- CaAl2Hf2O8 (P-1): ML-r2SCAN meta-GGA energy difference between the first and second conduction bands 0.20 eV
- Ba3Y3UTa3N12 (P2_1/m): ML-r2SCAN meta-GGA energy difference between the first and second conduction bands 0.12 eV
- P2H36C29N2 (P-1): ML-r²SCAN+rVV10 energy difference between the first and second conduction bands 0.11 eV
- AlLiCr2O8 (I-4): ML-r2SCAN meta-GGA energy difference between the first and second conduction bands 0.16 eV
- SrTcMo4O9 (R-3): ML-r2SCAN meta-GGA energy difference between the first and second conduction bands 0.10 eV
- C12H21CuN2Ti (P-1): ML-r²SCAN+rVV10 energy difference between the first and second conduction bands 0.06 eV
- As8H21Ir3C9N4O6 (P-1): ML-r²SCAN+rVV10 energy difference between the first and second conduction bands 0.18 eV
- N12H28O4P2S4 (P-1): ML-r²SCAN+rVV10 energy difference between the first and second conduction bands 0.66 eV